ML estimates for possibly hypothetical materials:

Q: What does ML-r²SCAN give for SrTi6O13 [No. 2]?
A: The total (electronic + ionic) dielectric constant is 50.6.

Q: What does ML-r2SCAN+U and HSE06 give for BaMo2(N2O7)2 [No. 15]?
A: The total (electronic + ionic) dielectric constant is 7.6.

Task: estimate the ML-r2SCAN and r2SCAN+rVV10 result for MgReN3 [No. 4].
Answer: total (electronic + ionic) dielectric constant 8.4

Task: estimate the ML-r²SCAN result for Li3Sb [Fm-3m].
Answer: total (electronic + ionic) dielectric constant 22.3